According to ML-r2SCAN+rVV10, non-crystalline YSiB (atomic ratio Y:Si:B = 24:69:7, density 2.531 g/cm³) (remark: a learned potential made the glass) has a modulus of elasticity of 109 GPa.
At the ML-r2SCAN+rVV10 level, non-crystalline In24.5W6.5Al5.1O63.9 (remark: a learned potential made the glass) shows a modulus of elasticity of 96 GPa.
According to ML-r2SCAN+rVV10, amorphous Mo57Ti23La20 oxide (remark: a learned potential made the glass) has a modulus of elasticity of 57 GPa.
At the ML-r2SCAN+rVV10 level, amorphous Ge9Te53Se38 (remark: a learned potential made the glass) shows a modulus of elasticity of 17.0 GPa.
At the ML-r2SCAN+rVV10 level, non-crystalline Ti29.3Ba6O64.7 (remark: a learned potential made the glass) shows a modulus of elasticity of 98 GPa.
At the ML-r2SCAN+rVV10 level, non-crystalline Hf13.7Mg13Nb9.4O63.9 (remark: a learned potential made the glass) shows a modulus of elasticity of 122 GPa.
According to ML-r2SCAN+rVV10, non-crystalline Hf–Y–Si–Zr–O–N (19.9 at.% Hf, 6.5 at.% Y, 6.1 at.% Si, 3.6 at.% Zr, 53.7 at.% O and 10.2 at.% N) (remark: a learned potential made the glass) has a modulus of elasticity of 134 GPa.
At the ML-r2SCAN+rVV10 level, non-crystalline HfAgTeSe (atomic ratio Hf:Ag:Te:Se = 25:10:44:21) (remark: a learned potential made the glass) shows a modulus of elasticity of 35.7 GPa.
At the ML-r2SCAN+rVV10 level, non-crystalline Ge27.3B4.4Zr2.4O65.9 (remark: a learned potential made the glass) shows a modulus of elasticity of 44.4 GPa.
At the ML-r2SCAN+rVV10 level, amorphous Al68Si14Sr11Lu7 oxide (remark: a learned potential made the glass) shows a modulus of elasticity of 111 GPa.
At the ML-r2SCAN level, a-NiAlW (atomic ratio Ni:Al:W = 67:25:8) (remark: a learned potential made the glass; the modulus is about 15% above a fully relaxed glass's) shows a modulus of elasticity of 136 GPa.
According to ML-r2SCAN+rVV10, amorphous Al45Ta29Hf26 oxide (remark: a learned potential made the glass) has a modulus of elasticity of 131 GPa.